Estimates, from a fitted model

For each compound: ML-estimated melting point [kelvin]; ML-estimated linear expansion coefficient [×10⁻⁶ K⁻¹]; ML-estimated Young modulus [gigapascals]
GdSc3Zn3Ga3 intermetallic is 1409 14.0 134
Sb3AgO8 is 1429 6.8 172
Ta3Rh intermetallic is 2464 6.2 295
FeFS (P4/nmm) is 1067 16.4 86
Na3PrBr6 (sodium praseodymium bromide) is 822 34.8 21.6
Cs4Co3Br10 (cesium cobalt bromide) is 777 31.5 16.6
Rb6I4O is 842 35.1 17.3
Ti3Ge2 (titanium germanide) is 2204 10.9 219
NaGa intermetallic is 739 35.4 38.1
Ga2GeO5 is 1732 6.6 176
zinc hydride is 417 22.7 39.4
Nd2CoSe4 is 1605 13.7 83
Ba0.92Sr0.08F2 is 1521 20.8 66
Ti2Ni17 intermetallic is 1621 12.1 224
KSrI3 (potassium strontium iodide) (Cmcm) is 809 35.8 17.6
HoScTe3 (holmium scandium telluride) is 1650 14.2 63
GdFe2Al10 intermetallic is 1454 13.8 168
CdLa2 is 1082 11.6 43.9
CeAg3Br6 is 774 23.6 21.5
EuCdSiTe4 is 1060 13.8 36.1
VBr3O (Pna21) is 398 28.2 15.7
TlP3 is 818 14.8 39.6
Cu6TaNbSe8 (copper tantalum niobium selenide) is 1334 11.5 54
scandium dioxide (Pbca) is 2124 8.3 232
F2 is 78.0 44.1 8.9
Cs2Ni is 526 38.3 9.2
KGa intermetallic is 802 33.4 20.7
Cs3PrI6 is 950 35.8 12.9
Li6CO5 is 1169 23.4 85
Sr2Cr(BO3)2 is 1788 11.8 124
Cu3Zr intermetallic is 1299 13.4 120
IF is 352 42.1 18.9